Machine-learning estimates, not calculations

La(111) on top of Si-terminated Mo<sub>5</sub>Si<sub>3</sub>(110) was studied in ML-estimated r2SCAN+rVV10 (remark: this method has passed no lab check, and failed one on pairs that react), where its work of separation equals 2.72 J/m².

Within ML-estimated r2SCAN+rVV10, Pm-3m TmIn<sub>3</sub>(100)/R-3c FeBO<sub>3</sub>(10-14) (remark: this method failed a lab check: work of separation) is found to have a work of separation of 1.74 J/m².

RuAl(110) on top of TiSi(001) was studied in ML-estimated r2SCAN+rVV10 (remark: this method has passed no lab check, and failed one on pairs that react), where its work of separation equals 3.8 J/m².

P63/mmc Ti2AlN(0001) on P63/mmc NbSe2(0001) was studied in ML-estimated r2SCAN+rVV10, where its work of separation equals 3.09 J/m².